Sn$_{8}$Ni$_{3}$GaSr$_{6}$ in P$\bar{3}$m1 by ML-r2SCAN => daylight transmittance of a 10 nm film 29.8 %
SnHgCu$_{2}$S$_{4}$ in Pmn2$_{1}$ by ML-GW (G0W0 from r2SCAN) => predicted band gap including spin-orbit coupling 0.27 eV